ML-r2SCAN+rVV10 predicts that a-Ge24S76 (remark: a learned potential made the glass) has a volumetric mass density of 2.5 g/cm3. ML-r2SCAN+rVV10 gives amorphous Sb22S16Te62 (remark: a learned potential made the glass) a volumetric mass density of 5.5 g/cm3. ML-r2SCAN+rVV10 gives a-Zn0.72Mg0.21In0.07O1.035 (remark: a learned potential made the glass) a volumetric mass density of 5.1 g/cm3. ML-r2SCAN+rVV10 predicts that amorphous Al52Sc32Lu16 oxide (remark: a learned potential made the glass) has a volumetric mass density of 4.5 g/cm3.